SrCaVBO₅ (C2) by ML-r2SCAN+U => logarithmic volume derivative of the magnetic moment 0.17
V₃Fe₃Sn₄ (P1̄) by ML-r²SCAN => logarithmic volume derivative of the magnetic moment 1.42